Estimated by a model fitted to DFT

3C-SiC, complex of substitutional Ge on the Si sublattice and an O atom occupying a C site by surrogate HSE06 (remark: shallow levels aren't counted) -> distance of the +2/+1 level below the conduction band 0.5 eV
C-type Y2O3, Ni at an interstitial site immediately neighbouring Ge occupying one Y site by estimated HSE06 (remark: shallow levels aren't counted) -> -1/-2 thermodynamic level below the CBM 0.7 eV